- K6Po2O (P-3m1), (0001) surface: ML-r²SCAN ionization energy 2.71 eV
- Ba3Au11(015) slab (Immm, #71): ML-r²SCAN work function 3.45 eV
- YHgSb (P63mc), neutral Sb vacancy, Sb-rich: ML-r²SCAN defect formation energy 2.19 eV
- Li2TaAsSe6 (R-3, #148): ML-r²SCAN energy of formation -0.71 eV/atom
- Am2NiB2O7 (P-421m): ML-HSE06+D3 estimated band gap 2.86 eV
- R-3m Ba3As2O8(0001) on an I-42d CuGaSe2(110) substrate: ML-r2SCAN+rVV10 (remark: this method failed a lab check) work of separation 0.32 J/m²
- HfAgH (P4/nmm), (001) surface: ML-r²SCAN surface energy 1.20 J/m2
- GaAs0.625Sb0.375/In0.875Ga0.125As0.3125P0.6875 on InP(001): ML-HSE06 + SOC (remark: this method failed a lab check) electron barrier from the first layer into the second -0.18 eV
- glassy Si25Ca15.5Al2.6O31.9N25: ML-r²SCAN (remark: a learned potential made the glass) static dielectric constant 10.0
- NaMgGeSi2N5 (P21), (10-1) surface: ML-r²SCAN ionization energy 4.39 eV
- SrCaCuBi3Sb5 (P63/mmc): ML-r2SCAN+rVV10 estimated band gap 0.00 eV
- NaTcO4 (I4_1/a, #88), sodium self-interstitial: ML-r2SCAN with HSE06 band edges (remark: further charges may be stable) transition level above valence band (+1/0) 3.34 eV
- Al(001)/V2O5(001): ML-r2SCAN+rVV10 with HSE06 band edges electron barrier 0.34 eV
- Sn4OS3 (Pmn2_1, #31): ML-r2SCAN+rVV10 estimated band gap 0.89 eV
- glassy Si31.9B11.8O5.6N50.6: ML-r2SCAN+rVV10 (remark: a learned potential made the glass) Young's modulus 226 GPa
- LaPdPtIn (Pcca, #54): ML-r²SCAN plasma frequency 3.97 eV
- glassy In-Zn-Si-O (cation ratio In:Zn:Si = 72:16:12): ML-r2SCAN+rVV10 (remark: a learned potential made the glass) formation energy -1.92 eV/atom
- Mg3MoN4 (P21/m), Tm on Mo's site: ML-HSE (remark: further charges may be stable; 4f levels left out) transition level above valence band (0/-1) 1.33 eV
- MgGa3O5 (R-3m, #166): ML-r²SCAN estimated band gap 0.00 eV
- MoScCuGa (F-43m, #216): ML-r²SCAN shear modulus 45.2 GPa
- Ag20As3Pt8 (P4/mmm): ML-r²SCAN energy of formation -0.06 eV/atom
- Ba9Hf6Sn9N13 (C2, #5): ML-r²SCAN phonon-limited resistivity at 300 K 47 μΩ cm
- CuGeAsPS3 (P2_1/m, #11): ML-r2SCAN+rVV10 estimated band gap 0.27 eV
- P6/mmm ScB2(11-20) on a F-43m InAs(110) substrate: ML-r2SCAN+rVV10 with HSE06 band edges (remark: this method failed a lab check) electron barrier -0.43 eV
- KNaCrO4 (P3m1): ML-r²SCAN mean electron mass 8.5 m_e
- Pt, scandium dissolved at low concentration: ML-r²SCAN heat of solution from its element -4.37 eV
- GaAs0.0625Sb0.9375/In0.625Al0.375As on InP(110): ML-HSE06 + SOC (remark: this method failed a lab check) hole barrier from the first layer into the second 1.01 eV
- MgMnSn2O6 (P-3m1, #164): ML-r2SCAN+U bulk modulus 151 GPa
- Li6Mg7Fe21Si15 (P2_1, #4): ML-HSE estimated band gap 0.00 eV
- NiRuBi (P3m1, #156): ML-r²SCAN bulk modulus 110 GPa
- VNi20Sn2B6 (Fm-3m, #225): ML-r²SCAN estimated band gap 0.00 eV
- ZnO(000-1) contacted by Ni2Ge: ML-r²SCAN interface energy 1.50 J/m²